Estimates for ideal, clean interfaces

| crystal | functional | remark | interfacial work of separation [J m⁻²] |
|---|---|---|---|
| P63/mmc Tm(0001) on Fm-3m SrO(100) | surrogate r2SCAN+rVV10 | this method failed a lab check: work of separation | 1.3 |
| I4/mmm Pt2Si(100) on Pm-3m BaMoO3(100) | surrogate r2SCAN+rVV10 | - | 1.8 |
| Zn(0001) on YAlO3(010) (orthorhombic perovskite structure) | surrogate r2SCAN+rVV10 | this method failed a lab check: a work of adhesion's change between two substrates | 1.3 |
| W2B(001) with a LiPd(0001) overlayer | surrogate r2SCAN+rVV10 | - | 4.3 |
| Pb(100) with an AlTi4N3(0001) overlayer | surrogate r2SCAN+rVV10 | - | 2.5 |
| Ac(110) with an In(101) overlayer | surrogate r2SCAN+rVV10 | - | 1.9 |
| Fm-3m Ag(110) on Pm-3n V3Sb(110) | surrogate r2SCAN+rVV10 | - | 3.5 |
| R-3m KLuS2(10-14) on Fm-3m RbH(110) | surrogate r2SCAN+rVV10 | - | 0.5 |